Properties predicted by machine learning (not first-principles results).

[ML-r2SCAN+rVV10] PtTeCl2 (space group P-1), (001) surface: ionization energy = 7.13 eV
[ML-DFT (r2SCAN)] MgSi2O5 (space group Pnna), temperature: 300: r2SCAN-BTE orientationally averaged lattice thermal conductivity at 300 K in the isotopically pure limit = 5.5 W/m·K
[ML-DFT (r2SCAN)] Sn3V on amorphous Al2O3 (remark: a learned potential made the glass; this method failed a lab check): effective work function = 4.26 eV
[ML-r2SCAN+rVV10 with HSE06 band edges] TeO2(101)–Pd(001) interface: Ec − EF at the interface = 1.94 eV
[ML-DFT (r2SCAN)] Sr2La4MgSn4 (space group C2/c): bulk modulus = 43.0 GPa
[ML-r2SCAN+rVV10] BiSbI6 (space group C2): valence-band hole effective mass = 1.29 mₑ
[ML-r2SCAN+rVV10] C12H12CaN2O8 (space group P21/c): bulk modulus = 23.6 GPa
[ML-r2SCAN+rVV10] Sb (space group R-3m), dilute Ru solute: solution energy relative to the elemental solute = 1.32 eV